Machine-learning estimates, not calculations

When Lu(10-11) (P6₃/mmc) on LiPd(10-11) (P-6m2) is calculated with ML-r2SCAN+rVV10, the work of separation is 2.72 J m-2. When Ta₂Ni(101) (I4/mcm) on NaN₃(11-20) (R-3m) is calculated with ML-r2SCAN+rVV10 (remark: this method failed a lab check: work of separation), the work of separation is 0.89 J m-2. We ran ML-r2SCAN+rVV10 on P-3m1 BaMg2As2(0001) on P63mc CdSe(0001)B and found that its work of separation is 1.03 J m-2. When TbMg(111) (Pm-3m) on Ag(111) (Fm-3m) is calculated with ML-r2SCAN+rVV10, the work of separation is 2.14 J m-2.